These calculated values have been blurred a little, so none is exact.

Estimated shift of the electron barrier for Sb_Si in the film at the a-Ti0.50(Si,Ge)0.50/Si0.5Ge0.5 interface (sample 12, site 6, neighbors: 4 Ti, 1 Ge, 1 Si) (approximate r²SCAN (VASP, relaxed, force limit: 0.01)): about -0.10 eV.
Question: For a BiOCl/InOBr van der Waals heterostructure (remark: this method failed a lab check: barrier for holes), what is the hole barrier from the lower sheet into the upper in approximate r²SCAN+rVV10 with HSE06 band edges? Answer: 0.85 eV.
Estimated binding energy (positive if they attract) (between neutral defects) for the (C_As + Se_As) complex in zinc-blende GaAs (approximate HSE06): about 1.99 eV.
Our approximate r2SCAN estimate of the upper bound on the migration barrier (in all three dimensions) for Co_i migration in wurtzite GaN (P63mc, +1 charge state, unpaired electrons: 2) is about 1.2 eV.
The short answer is that the approximate r2SCAN segregation energy at the deepest site for the Au impurity in Ir at T = 800 K is -1.0 eV.
Within approximate HSE06, the migration barrier (in all three dimensions) for Br_i migration in zinc-blende BAs (F-43m, +1 charge state) comes to about 1.51 eV.
Q: What is the approximate r²SCAN with HSE06 band edges electron barrier for an YS/AlN (0001) stack (remark: this method failed its lab check)? A: about 1.8 eV.
We report the approximate r2SCAN upper bound on the migration barrier (within the (0 0 1) plane) for Ag_i migration in ordered crystalline InGaZnO4 (P2/m, +2 charge state, unpaired electrons: 1) (remark: In r2SCAN a form with the displaced host atom further from the guest, or the host further rearranged, lies up to 0.2 eV below the lowest compact form) as 0.97 eV.
When the point defect V_As in zinc-blende AlAs (F-43m) is treated with approximate HSE06, the transition level above valence band (+3/+1) is 0.28 eV.
For a system consisting of the In0.5Al0.5As/In0.5Ga0.5As(001) heterojunction with an interfacial F interstitial (1.44×10¹⁴ cm⁻²), the approximate HSE06 segregation energy (from the interior of In0.5Ga0.5As) is about -0.86 eV.
Question: For P substituting for Si in atomic plane 4 of the interface between amorphous Ni0.50(Si,Ge)0.50 and Si0.5Ge0.5 (site 1, 4 Si nearest neighbours, sample 3), what is the segregation energy from the bulk in approximate r²SCAN (Ansatz, unrelaxed, k points: 2)? Answer: -0.49 eV.
In the approximate HSE06 description of the Si0.75Ge0.25/Si(001) interface containing Li interstitials (1.69×10¹⁴ cm⁻²) (remark: the alloy is an ordered stand-in), the partition energy (inside Si0.75Ge0.25 less inside Si) is about -0.07 eV.
We report the approximate HSE06 binding energy (positive if they attract) (between neutral defects) for the (As_C + Si_C) complex in C (Fd-3m) as about -1.8 eV.
Checked the approximate r²SCAN+rVV10 with HSE06 band edges hole barrier from the lower sheet into the upper for a W0.25Mo0.75S2/HfS2 van der Waals heterostructure (remark: this method failed a lab check: barrier for holes) and got -0.6 eV.
Evaluating the lowest energy found relative to the nearest pair (charge +2, 4.51 Å apart) for F on O's site next to Zr on Y's site in cubic Y2O3 (Ia-3) with approximate r2SCAN gives about -0.1 eV.
We report the approximate r2SCAN migration barrier (in all three dimensions) for H_i migration in rhombohedral YOF (R-3m, -1 charge state) as 1.42 eV.
For C on Si's site next to Hf on Si's site in β-Si3N4 (P63/m), we find the approximate r2SCAN lowest energy found relative to the nearest pair (charge 0, 3.89 Å apart) to be about 0.67 eV.
Going by approximate r²SCAN (Ansatz, on VASP's structure), the shift of the electron barrier for the a-Ti0.50(Si,Ge)0.50/Si0.5Ge0.5 interface with C replacing Ge at site 1 of the amorphous film (5 Ti and 1 Ge neighbours, sample 13) should be about 0.08 eV.
